{"formula": "LiIn5Se4S4", "sg": "P-42m", "xc": "ML-r2SCAN+rVV10 shifted to the HSE06 gap", "estimated optical absorption onset relative to Eg [eV]": 0.108}
{"formula": "C₈H₁₃CdCl₂N₅O₄", "sg": "#2", "xc": "ML-r2SCAN+rVV10 shifted to the HSE06 gap", "estimated optical absorption onset relative to Eg [eV]": 0.062}